ML-r²SCAN gives Zn2Ca2Si5O14 [C2/c, #15] a mean lattice thermal conductivity with one isotope of each element at 300 K by the Boltzmann equation in r2SCAN of 2.46 W/(m K).

ML-r²SCAN gives CrCs3H6 [Fm-3m, #225] (temp. 300 K) an isotopically pure lattice thermal conductivity of 2.47 W/(m K).

ML-r²SCAN predicts that Ag3NSeO3 [R3c, #161] has a mean lattice thermal conductivity with one isotope of each element at 300 K by the Boltzmann equation in r2SCAN of 0.86 W/(m K).

ML-r²SCAN predicts that CrRb2Se3 [P-1, #2] (temp. 300 K) has an isotopically pure lattice thermal conductivity of 0.53 W/(m K).

ML-r2SCAN+U predicts that PtNiSmLaO6 [R-3, #148] (temp. 300 K) has an isotopically pure lattice thermal conductivity of 2.67 W/(m K).

ML-r2SCAN+U gives Mg3B7O13Cl [F-43c, #219] (temp. 300 K) an isotopically pure lattice thermal conductivity of 7.6 W/(m K).

ML-r²SCAN gives Nb2Y4SiTe2O17 [C2/c, #15] (temp. 300 K) an isotopically pure lattice thermal conductivity of 2.54 W/(m K).

ML-r2SCAN+rVV10 predicts that C2SBr4F2 [P4mm, #99] (temp. 300 K) has an isotopically pure lattice thermal conductivity of 0.76 W/(m K).

ML-r2SCAN+U predicts that BiSnSbO6 [P-31c] (at 300 K) has an isotopically pure lattice thermal conductivity of 5.5 W/(m K).

ML-r²SCAN gives Mg2La3SbO9 [P2_1/c, #14] (temp. 300 K) an isotopically pure lattice thermal conductivity of 2.95 W/(m K).

ML-r2SCAN+rVV10 predicts that Ba5TeS4 [Immm, #71] (temp. 300 K) has an isotopically pure lattice thermal conductivity of 3.5 W/(m K).

ML-r²SCAN gives Sc4Lu3LaO12 [Pm, #6] (temp. 300 K) an isotopically pure lattice thermal conductivity of 2.83 W/(m K).

ML-r2SCAN+rVV10 predicts that CdZnSb2 [C2, #5] has a mean lattice thermal conductivity with one isotope of each element at 300 K by the Boltzmann equation in r2SCAN of 1.39 W/(m K).

ML-r²SCAN gives La2OTeF2 [P63/m] (at 300 K) an isotopically pure lattice thermal conductivity of 2.78 W/(m K).

ML-r2SCAN+rVV10 predicts that Cd2SeS [R3m, #160] has a mean lattice thermal conductivity with one isotope of each element at 300 K by the Boltzmann equation in r2SCAN of 6.6 W/(m K).

ML-r²SCAN gives ZnGeAs2O8 [C2/m, #12] (temp. 300 K) an isotopically pure lattice thermal conductivity of 4.1 W/(m K).